Estimated by a model fitted to DFT

{"formula": "bixbyite Y2O3", "case": "complex of a C_i interstitial and interstitial H", "xc": "estimated HSE06", "association energy for C_i(-2) + H_i(-1) → C_i–H_i(-3) [eV]": -0.3}
{"formula": "wurtzite GaN", "case": "Cd_Ga-Cr_i complex", "xc": "ML-HSE06", "binding energy (positive if they attract) (Fermi level at the conduction band's bottom) [eV]": 0.51}
{"formula": "monoclinic ZrO2", "case": "interstitial Cr beside substitutional La on the Zr sublattice", "xc": "ML-predicted HSE06", "binding energy in the neutral charge state [eV]": 3.72}
{"formula": "monoclinic HfO2", "case": "B on Hf's site next to Sn on Hf's site", "xc": "ML-HSE06", "energy gain upon B_Hf(-1) + Sn_Hf(0) → B_Hf–Sn_Hf(-1) [eV]": 0.27}